Estimated by a model fitted to DFT

| Compound | Theory | Remark | Result |
|---|---|---|---|
| NbIr3(111) on a Mg(10-10) substrate | estimated r2SCAN+rVV10 | - | ideal work of separation (W_sep) 3.1 J m⁻² |
| Fm-3m NaI(100) on P-3m1 MgCl2(0001) | estimated r2SCAN+rVV10 | - | ideal work of separation (W_sep) 0.2 J m⁻² |
| Cu15Si4(100) on a WSi2(001) substrate | estimated r2SCAN+rVV10 | - | ideal work of separation (W_sep) 2.9 J m⁻² |
| Ru2Si(001) on a TiSi2(010) (Cmcm) substrate | estimated r2SCAN+rVV10 | - | ideal work of separation (W_sep) 4 J m⁻² |
| Pd3S(110) on a Pb(100) substrate | estimated r2SCAN+rVV10 | - | ideal work of separation (W_sep) 2.1 J m⁻² |
| Os(0001) deposited on Sc-terminated ScB2(11−21) (aluminium diboride type) | estimated r2SCAN+rVV10 | this method has passed no lab check, and failed one on pairs that react | separation work 3.1 J m⁻² |
| NiSi2(110) on a Hf(0001) substrate | estimated r2SCAN+rVV10 | - | ideal work of separation (W_sep) 3.8 J m⁻² |
| Ga(010) deposited on BaO-terminated BaTiO3(001) (cubic perovskite type) | estimated r2SCAN+rVV10 | this method failed a lab check: a work of adhesion's change between two substrates | separation work 0.6 J m⁻² |
| Pt2Si3(0001) on a NdGa2(0001) substrate | estimated r2SCAN+rVV10 | - | ideal work of separation (W_sep) 3.1 J m⁻² |
| Pt3Sn(111) deposited on SrO(110) (rock salt type) | estimated r2SCAN+rVV10 | this method failed a lab check: a work of adhesion's change between two substrates | separation work 1.6 J m⁻² |
| R-3m PdCoO2(01-15) on Fm-3m Pd(111) | estimated r2SCAN+rVV10 | - | ideal work of separation (W_sep) 2.6 J m⁻² |
| C2/m Hf2Te(001) on P-4m2 Si3Ge(112) [diamond structure (110)] | estimated r2SCAN+rVV10 | this method failed a lab check: work of separation | ideal work of separation (W_sep) 1.4 J m⁻² |
| TaAs(001) on a Co2MnGa(110) substrate | estimated r2SCAN+rVV10 | - | ideal work of separation (W_sep) 4.7 J m⁻² |
| Fm-3m HfO2(111) on I-42d MgGeAs2(100) | estimated r2SCAN+rVV10 | - | ideal work of separation (W_sep) 0.9 J m⁻² |
| Mo3Ge(100) on a GeAsSe(001) substrate | estimated r2SCAN+rVV10 | this method failed a lab check: work of separation | ideal work of separation (W_sep) 2.3 J m⁻² |
| Sr(111) deposited on TaN-terminated Ta2N(10−11) (ε-Fe2N type) | estimated r2SCAN+rVV10 | this method has passed no lab check, and failed one on pairs that react | separation work 1.7 J m⁻² |
| KBr(100) on a Sc4C3(100) substrate | estimated r2SCAN+rVV10 | - | ideal work of separation (W_sep) 0.6 J m⁻² |
| Hf2Si(101) on a Nb5B6(010) substrate | estimated r2SCAN+rVV10 | - | ideal work of separation (W_sep) 4.3 J m⁻² |
| Sr3As4(110) on a RbAu(110) substrate | estimated r2SCAN+rVV10 | - | ideal work of separation (W_sep) 0.7 J m⁻² |
| Pm-3m BaMoO3(100) on P63/mmc Ru2B3(10-12) | estimated r2SCAN+rVV10 | - | ideal work of separation (W_sep) 2.5 J m⁻² |
| PtCoO2(01-12) on a BaBiO3(111) substrate | estimated r2SCAN+rVV10 | this method failed a lab check: work of separation | ideal work of separation (W_sep) 1.4 J m⁻² |
| Nb(100) on a NbAs(001) substrate | estimated r2SCAN+rVV10 | - | ideal work of separation (W_sep) 4.7 J m⁻² |
| Te(10-10) on an AgInSe2(101) substrate | estimated r2SCAN+rVV10 | - | ideal work of separation (W_sep) 0.3 J m⁻² |
| cubic GeTe(111) on a GaSb(111)A substrate | estimated r2SCAN+rVV10 | - | ideal work of separation (W_sep) 0.8 J m⁻² |
| WP2(111) on a MgSe(100) substrate | estimated r2SCAN+rVV10 | this method failed a lab check: work of separation | ideal work of separation (W_sep) 0.6 J m⁻² |
| RuTe2(110) on a ZrCoBi(110) substrate | estimated r2SCAN+rVV10 | - | ideal work of separation (W_sep) 2.2 J m⁻² |
| ZnGeP2(110) on a MgO(100) substrate | estimated r2SCAN+rVV10 | - | ideal work of separation (W_sep) 0.4 J m⁻² |
| ScNi2(110) on a Co2MnSi(110) substrate | estimated r2SCAN+rVV10 | - | ideal work of separation (W_sep) 4.1 J m⁻² |
| Re(0001) on Mo2C(101) (ζ-Fe2N structure) | estimated r2SCAN+rVV10 | this method has passed no lab check, and failed one on pairs that react | separation work 4.5 J m⁻² |
| I4/mmm RbAgO(110) on R-3m Bi2Te3(0001) | estimated r2SCAN+rVV10 | - | ideal work of separation (W_sep) 0.3 J m⁻² |
| Pt(001) deposited on Mo-terminated MoB2(0001) (rhombohedral MoB2 type) | estimated r2SCAN+rVV10 | this method has passed no lab check, and failed one on pairs that react | separation work 5.9 J m⁻² |
| bcc W(110) on a cubic ZnS(100) substrate | estimated r2SCAN+rVV10 | this method failed a lab check: work of separation | ideal work of separation (W_sep) 2.4 J m⁻² |